Estimated by a model fitted to DFT

Formula & System & Method & Remark & Result \\
\hline
α-quartz SiO2 & complex of an interstitial Fe atom and the Mg-on-Si substitution at nearest-neighbour separation & surrogate HSE06 & shallow levels aren't counted & transition level above valence band (+2/+1) 0.57 eV \\
monoclinic HfO2 & Li_i-O_i pair & ML-predicted HSE06 & shallow levels aren't counted & ε(+1/-1) above the valence band maximum 2.12 eV \\